Within ML-r2SCAN meta-GGA, Cu₆GaSn in P6̄m2 is found to have a spectral reflectance R(λ) at 650 nm of 65.8 %.

MgZr₉In₂ in P4/mmm was studied in ML-r2SCAN meta-GGA, where its spectral reflectance R(λ) at 650 nm equals 59.6 %.

Zr₆Pt₇Mg₁₆ in P1̄ was studied in ML-r2SCAN meta-GGA, where its spectral reflectance R(λ) at 650 nm equals 59.7 %.

Within ML-r2SCAN meta-GGA, Mg₆Ga₃Te₃Au₄ in C2/m is found to have a spectral reflectance R(λ) at 650 nm of 48.6 %.

LaAl₃Pd₈ in Ia3̄d was studied in ML-r2SCAN meta-GGA, where its spectral reflectance R(λ) at 650 nm equals 57.4 %.

Ba₄PdPt in I4₁/amd was studied in ML-r2SCAN meta-GGA, where its spectral reflectance R(λ) at 650 nm equals 55.2 %.

Mg₄Zn₂InGa₁₁Co₆ in Fmmm was studied in ML-r2SCAN meta-GGA, where its spectral reflectance R(λ) at 650 nm equals 59.5 %.

Within ML-r2SCAN meta-GGA, ScZrS₃ in P6̄c2 is found to have a spectral reflectance R(λ) at 650 nm of 19.0 %.

Co2WN3 in Imm2 was studied in ML-r2SCAN meta-GGA, where its spectral reflectance R(λ) at 650 nm equals 43.5 %.

CaCu₄GeP₂ in P4/mmm was studied in ML-r2SCAN meta-GGA, where its spectral reflectance R(λ) at 650 nm equals 41.1 %.

Within ML-r2SCAN meta-GGA, Y₆In₅Sn in Immm is found to have a spectral reflectance R(λ) at 650 nm of 60.1 %.

Within ML-r2SCAN meta-GGA, Sr₃Mg₉Ga₂ in Immm is found to have a spectral reflectance R(λ) at 650 nm of 69.0 %.

Within ML-r2SCAN+U, MgCaFeSnO₆ in F4̄3m is found to have a spectral reflectance R(λ) at 650 nm of 7.6 %.

Within ML-r2SCAN meta-GGA, NiCuV₂ in P4/mmm is found to have a spectral reflectance R(λ) at 650 nm of 55.3 %.

Within ML-r2SCAN meta-GGA, ZrPd₉Al₂ in P4/mmm is found to have a spectral reflectance R(λ) at 650 nm of 58.7 %.

U₄Co₄ZnAl in P4/m was studied in ML-r2SCAN meta-GGA, where its spectral reflectance R(λ) at 650 nm equals 60.1 %.

Sc₄Cu₂PtZn in R3̄m was studied in ML-r2SCAN meta-GGA, where its spectral reflectance R(λ) at 650 nm equals 50.5 %.

Within ML-r2SCAN meta-GGA, Mg₃Ti₁₃ in Amm2 is found to have a spectral reflectance R(λ) at 650 nm of 57.8 %.

Within ML-r2SCAN meta-GGA, Ca₅Mg₄IrAu in I4̄ is found to have a spectral reflectance R(λ) at 650 nm of 68.8 %.

Within ML-r2SCAN meta-GGA, La₃Cu₄Ge₄ in Immm is found to have a spectral reflectance R(λ) at 650 nm of 46.6 %.

Ca₆Cu₂₂In in Fm3̄m was studied in ML-r2SCAN meta-GGA, where its spectral reflectance R(λ) at 650 nm equals 72.9 %.

Within ML-r2SCAN meta-GGA, NbHfZn₄ in F4̄3m is found to have a spectral reflectance R(λ) at 650 nm of 54.3 %.

Within ML-r2SCAN meta-GGA, CeAl₂Si₂Pd₆ in Pm3̄m is found to have a spectral reflectance R(λ) at 650 nm of 56.7 %.

YNiTi₄ in P4₂/mmc was studied in ML-r2SCAN meta-GGA, where its spectral reflectance R(λ) at 650 nm equals 57.8 %.

Within ML-r2SCAN meta-GGA, Cd₂Ag₃Zn₄ in C2/m is found to have a spectral reflectance R(λ) at 650 nm of 77.3 %.

Ni2PtTe in R-3m was studied in ML-r2SCAN meta-GGA, where its spectral reflectance R(λ) at 650 nm equals 58.9 %.

IrTi₄Ni₅Te₅ in R3m was studied in ML-r2SCAN meta-GGA, where its spectral reflectance R(λ) at 650 nm equals 47.3 %.

Within ML-r2SCAN meta-GGA, CuAl2Se4 in I-42m is found to have a spectral reflectance R(λ) at 650 nm of 9.6 %.

Within ML-r2SCAN meta-GGA, Ga₂BiPd₂Pt₆ in C2/m is found to have a spectral reflectance R(λ) at 650 nm of 62.0 %.

Ba₂Rh₃GeSi₄ in P4̄m2 was studied in ML-r2SCAN meta-GGA, where its spectral reflectance R(λ) at 650 nm equals 58.3 %.

Within ML-r2SCAN meta-GGA, SrPtAl in Pnma is found to have a spectral reflectance R(λ) at 650 nm of 55.4 %.

Within ML-r2SCAN meta-GGA, Sr₂RhCu₃In₄ in P4̄m2 is found to have a spectral reflectance R(λ) at 650 nm of 71.9 %.